Surrogate-model predictions

Within estimated r²SCAN+rVV10, Nb(110) on In2O3(11−20) (corundum structure) (remark: this method failed a lab check: a work of adhesion's change between two substrates) is found to have an ideal work of separation (W_sep) of 3.6 J/m2.

Within estimated r²SCAN+rVV10, Ge4As2Te7 (0001) [R-3m] grown on xenon difluoride (101) [I4/mmm] is found to have a separation work of 0.22 J/m2.